## Sr3Hf2Co7Ge5 (P4/nmm)
ML-r2SCAN+rVV10 results
remark: without LO-TO splitting
top optical phonon: 290 cm⁻¹

## Ta$_3$Bi$_2$Te$_6$ (P6$_3$/mcm, hexagonal)
ML-r2SCAN meta-GGA results
remark: without LO-TO splitting
top optical phonon: 206 cm⁻¹

## CdIn3PS4 (#160)
ML-r2SCAN+rVV10 results
remark: without LO-TO splitting
top optical phonon: 377 cm⁻¹

## HgFe$_7$Mg$_7$P$_7$F$_9$ (P4/nmm, tetragonal)
ML-r2SCAN meta-GGA results
remark: without LO-TO splitting
top optical phonon: 500 cm⁻¹

## CsK3Ti8Sb4O24 (P1)
ML-r2SCAN meta-GGA results
remark: without LO-TO splitting
top optical phonon: 897 cm⁻¹

## VGe$_2$F$_6$ (C2/c, monoclinic)
ML-r2SCAN+U+rVV10 results
remark: without LO-TO splitting
top optical phonon: 553 cm⁻¹

## Cu$_2$Ga$_3$Al$_3$O$_{12}$ (P$\bar{1}$, triclinic)
ML-r2SCANh results
remark: without LO-TO splitting
top optical phonon: 795 cm⁻¹

## InYBaO$_4$ (P2$_1$/c, monoclinic)
ML-r2SCAN meta-GGA results
remark: without LO-TO splitting
top optical phonon: 652 cm⁻¹